Estimates, from a fitted model

Columns: ML-estimated hardness [GPa]; ML-estimated thermal conductivity κ [W/(m K)]; ML-estimated Debye temperature [K]; ML-estimated melting temperature [kelvin]
Tl2Ge(AsS3)2 | 0.53, 0.67, 180, 710
Cu3Hf3Te11 | 1.97, 1.27, 174, 1200
Sr2Mg3Mn2Sn3Sb10 | 2.26, 3.15, 204, 980